ML estimates for known or invented materials (not first-principles results):

Formula, Symmetry, Theory, Bulk modulus [GPa]
C4H14CdCl8O6, P-1, ML-r2SCAN+rVV10, 14.2